Approximate values: calculated results with some random noise added.

Entry for the (Vac_S + Vac_S) complex in 2H-MoS₂ (P6₃/mmc) (remark: v_S–v_S(-2) may not be converged): approximate hybrid DFT (HSE06) metastable double acceptor level (-/2-) above E_v = 1.1 eV.
[approximate hybrid DFT (HSE06)] The 3D migration barrier for Fe migration by the interstitial mechanism in LiTaO3 (R3c, rhombohedral, charge +3, unpaired electrons: 5) (remark: If the spin changes on the way, to 3 unpaired electrons, the barrier in r2SCAN could be as low as 2.51 eV) is about 2.23 eV.
Next is TaN on InAlAs2(001) (remark: this method failed a lab check: a barrier's change between two contacts on one III–V crystal; this method failed a lab check: a barrier's change between two nitrides or other such compounds on Si or Ge), where approximate r²SCAN with HSE06 band edges puts the electron injection barrier at 0.43 eV.
Approximate hybrid DFT (HSE06) predicts the metastable double acceptor level (-/2-) below E_c for the (As_Si + B_Si) complex in α-quartz SiO₂ (P3₂21) (remark: the host may rearrange around As_Si–B_Si(-2)) to be 2.24 eV.
Based on approximate hybrid DFT (HSE06), the acceptor level (0/-) below E_c for the (Be_B + Vac_N) complex in cubic BN is estimated at about 0.6 eV.
Note that the approximate r²SCAN+rVV10 work of separation for P63/mmc Ti2GaC(0001) on I4/mmm In(101) is about 2.28 J/m².
The approximate r²SCAN+rVV10 number for the unrelaxed W_sep of 1L-PdSe₂ supported on HfN (100) (remark: the sheet didn't stay whole) is about 4.33 J/m².
This section concerns the junction between GaSb₀.₅₆₂₅As₀.₄₃₇₅ and Al₀.₆₂₅Ga₀.₃₇₅As₀.₇₅Sb₀.₂₅ grown on InP(001), whose conduction band step from GaAs₀.₄₃₇₅Sb₀.₅₆₂₅ to Al₀.₆₂₅Ga₀.₃₇₅As₀.₇₅Sb₀.₂₅ in approximate HSE06+SOC is 0.15 eV.
For the point defect Al_Hf in m-HfO₂ (remark: the host may rearrange around Al_Hf(+1)), the donor level (+/0) above E_v at the approximate PBE0 level of theory is about 1.05 eV.
The table lists the approximate hybrid DFT (HSE06) energy of the highest-lying transition state in which the impurity atom moves for gallium-vacancy-assisted migration of gallium-site aluminum in GaN (3- charge state) as 2.31 eV.
What does approximate hybrid DFT (HSE06) give for the E_b (neutral pair from neutral constituents, isolated defects minus complex) of the (Ge_Zr + Y_Zr) complex in monoclinic ZrO₂ (P2₁/c)? about 0.4 eV.
Within approximate hybrid DFT (HSE06), the E_b (neutral pair from neutral constituents, isolated defects minus complex) for the (Al_Mg + Al_Mg) complex in MgO comes to -0.40 eV.
